Estimates for ideal, clean interfaces

[estimated r2SCAN+rVV10] P4/mmm TiAl(110) on Fm-3m Ir(110): work of separation per unit area = 5.81 J/m2
[estimated r2SCAN+rVV10] Fm-3m SnTe(110) on I41/a HfGeO4(112): work of separation per unit area = 0.72 J/m2
[estimated r2SCAN+rVV10] rhombohedral Ti5Al2C3(0001)/rhombohedral InSe(0001) (remark: this method failed a lab check: work of separation): work of separation per unit area = 2.38 J/m2
[estimated r2SCAN+rVV10] I4/mmm NbGa3(001) on P-43m Cu3TaS4(100) (remark: this method failed a lab check: work of separation): work of separation per unit area = 1.66 J/m2
[estimated r2SCAN+rVV10] hexagonal TaB2(0001)/FeB-type TiB(101): work of separation per unit area = 5.86 J/m2
[estimated r2SCAN+rVV10] Pm-3m TaIr3(100) on Pm-3m CoAl(110): work of separation per unit area = 5.22 J/m2
[estimated r2SCAN+rVV10] NiAl(110)/Co-terminated CoSi(111) interface (remark: this method has passed no lab check, and failed one on pairs that react): interface separation energy = 3 J/m2
[estimated r2SCAN+rVV10] Pd(111)/B-terminated ScB2(0001) interface (remark: this method has passed no lab check, and failed one on pairs that react): interface separation energy = 4.68 J/m2
[estimated r2SCAN+rVV10] face-centered cubic Rh(100)/hexagonal ZrB2(11-20): work of separation per unit area = 5.31 J/m2
[estimated r2SCAN+rVV10] B2 PrCd(110)/α-SrTa2O6(001) (remark: this method failed a lab check: work of separation): work of separation per unit area = 1.43 J/m2
[estimated r2SCAN+rVV10] Ir(001)/C54-type TiSi2(111) interface (remark: this method has passed no lab check, and failed one on pairs that react): interface separation energy = 5.14 J/m2
[estimated r2SCAN+rVV10] Td-TaIrTe4(001)/tetragonal TiAl3(101): work of separation per unit area = 1.07 J/m2
[estimated r2SCAN+rVV10] tetragonal Y2BiO2(101)/orthorhombic GaO2H(100) (remark: this method failed a lab check: work of separation): work of separation per unit area = 1.02 J/m2
[estimated r2SCAN+rVV10] tetragonal CuMnAs(001)/body-centered cubic Mo(111): work of separation per unit area = 3.88 J/m2
[estimated r2SCAN+rVV10] face-centered cubic Al(100)/hexagonal Hf2S(0001): work of separation per unit area = 3.61 J/m2
[estimated r2SCAN+rVV10] hexagonal AlB2(0001)/tetragonal RbAlF4(100) (remark: this method failed a lab check: work of separation): work of separation per unit area = 0.46 J/m2